Values estimated by a neural network.

NaAg2In5 (Immm), Na and Ag on each other's sites, charge: 0
functional: ML-DFT (r2SCAN)
defect formation energy E_form of a closely spaced antisite pair: 0.32 eV